Machine-learning estimates, not calculations

[ML-r²SCAN+rVV10] Pm-3m YAg(100) on F-43m CuI(100) (remark: this method failed a lab check: work of separation): work of separation = 1.54 J/m²
[ML-r²SCAN+rVV10] orthorhombic Si2N2O(110) on orthorhombic Cs2P3(001): work of separation = 0.74 J/m²
[ML-r²SCAN+rVV10] monoclinic Pt6Si5(001) on hexagonal MgB2(10-10): work of separation = 3.51 J/m²
[ML-r²SCAN+rVV10] L12 NbRh3(111) on cubic Ge(100) (remark: this method failed a lab check: work of separation): work of separation = 3.04 J/m²